Surrogate-model predictions

According to surrogate HSE06, the I_Si-Fe_i complex in diamond cubic Si (Fd-3m) (remark: shallow levels aren't counted) has a ε(+2/+1) − E_V of 0.5 eV.
At the ML-HSE06 level, a nearest-neighbor pair of Zn at a Hf site and Sc in place of one Zr atom in Hf0.5Zr0.5O2 in hafnia's polar orthorhombic form, with Hf and Zr in alternate (001) planes (remark: shallow levels aren't counted) shows a transition level above valence band (0/-1) of 0.99 eV.
At the surrogate HSE06 level, a complex of sodium in place of one boron atom and a Na_i interstitial in h-BN (remark: shallow levels aren't counted) shows a ε(+1/0) − E_V of 0.92 eV.
According to ML-predicted HSE06, the P_Se substitutional defect and Ge substituting for W on neighbouring sites in 2H-WSe2 (remark: shallow levels aren't counted) has a transition level above valence band (0/-1) of 0.22 eV.
According to ML-predicted HSE06, Br at a Te site paired with a missing Te atom in zinc-blende CdTe (remark: shallow levels aren't counted) has a ε(+3/+1) above the valence band maximum of 0.81 eV.
At the ML-estimated HSE06 level, the nearest-neighbour pair of interstitial Mn and one Si atom in place of a host Hf atom in monoclinic HfO2 (remark: shallow levels aren't counted) shows a ε(-1/-2) above the valence band maximum of 5.18 eV.
According to surrogate HSE06, Li on Si's site next to Sn on Si's site in α-quartz SiO2 (remark: shallow levels aren't counted) has a thermodynamic charge transition level (0/-1) from the valence band of 2.03 eV.
At the estimated HSE06 level, the Ga_C-Sn_C complex in diamond (C) (remark: shallow levels aren't counted) shows a ε(0/-1) referenced to the valence band edge of 3.44 eV.